These calculated values have been blurred a little, so none is exact.

When a FeAl6(100)/AgInS2(101) Schottky contact (remark: this method failed a lab check: a barrier's change between two metals on one substrate) is treated with approximate r2SCAN+rVV10 with HSE06 band edges, the Schottky barrier Φn is -0.10 eV.
Next is ErSi on Si(001), with segregated In (remark: this method failed its lab check; 4f levels left out), where approximate r2SCAN with HSE06 band edges puts the Schottky barrier Φn at about 1.05 eV.
Here the Schottky barrier Φn for TiPdGe in contact with AlN(000-1) (remark: this method failed its lab check) is given by approximate r2SCAN with HSE06 band edges as 1.1 eV.
With approximate r2SCAN with HSE06 band edges, the Schottky barrier Φn for Ti2In5 in contact with AlN(10-10) (remark: this method failed its lab check) is 2.60 eV.
Next is YRh5 in contact with AlGaN2(000-1) (remark: this method failed its lab check), where approximate r2SCAN with HSE06 band edges puts the Schottky barrier Φn at 1.71 eV.
Density functional theory with approximate r2SCAN+rVV10 with HSE06 band edges puts the Schottky barrier Φn for a RuAl(110)/HfSe3(001) Schottky contact (remark: this method failed a lab check: a barrier's change between two metals on one substrate) at 0.42 eV.
Turning to Cu(111) on ZnO(10−10) (wurtzite structure), the approximate r2SCAN+rVV10 with HSE06 band edges Schottky barrier Φn amounts to about 0.46 eV.
